## a-ZrTiON (19.5 at.% Zr, 14.7 at.% Ti, 60.5 at.% O and 5.3 at.% N)
ML-DFT-r2SCAN results
remark: a learned potential made the glass
static dielectric constant: 27.3

## a-Se-In-Sb (29 at.% In and 9 at.% Sb, balance Se)
ML-DFT-r2SCAN results
remark: a learned potential made the glass
static dielectric constant: 21.9

## amorphous silicon hafnium strontium niobium oxide (Si0.42Hf0.29Sr0.21Nb0.08O1.83)
ML-DFT-r2SCAN results
remark: a learned potential made the glass
static dielectric constant: 10.3

## amorphous gallium indium magnesium oxide (Ga0.51In0.24Mg0.25O1.375)
ML-DFT-r2SCAN results
remark: a learned potential made the glass
static dielectric constant: 12.3

## amorphous Ge18Se70S12
ML-DFT-r2SCAN results
remark: a learned potential made the glass
static dielectric constant: 7.31

## amorphous aluminum barium niobium zirconium oxide (Al0.57Ba0.24Nb0.11Zr0.08O1.53)
ML-DFT-r2SCAN results
remark: a learned potential made the glass
static dielectric constant: 11.5

## a-S-Si-As (35 at.% Si and 10 at.% As, balance S)
ML-DFT-r2SCAN results
remark: a learned potential made the glass
static dielectric constant: 5.64

## amorphous titanium tungsten silicon niobium oxide (Ti0.53W0.21Si0.15Nb0.11O2.265)
ML-DFT-r2SCAN results
remark: a learned potential made the glass
static dielectric constant: 16.6

## amorphous niobium aluminum barium oxide (Nb0.66Al0.28Ba0.06O2.13)
ML-DFT-r2SCAN results
remark: a learned potential made the glass
static dielectric constant: 16.7

## amorphous magnesium hafnium lead lanthanum oxide (Mg0.3Hf0.26Pb0.22La0.22O1.37)
ML-DFT-r2SCAN results
remark: a learned potential made the glass
static dielectric constant: 20.2

## a-C-H-Sc-N (29 at.% H, 8 at.% Sc and 5 at.% N, balance C, mass density 2.918 g cm⁻³)
ML-DFT-r2SCAN results
remark: a learned potential made the glass
static dielectric constant: 10.8

## amorphous silicon boron aluminum oxide (Si0.71B0.24Al0.05O1.855)
ML-DFT-r2SCAN results
remark: a learned potential made the glass
static dielectric constant: 3.76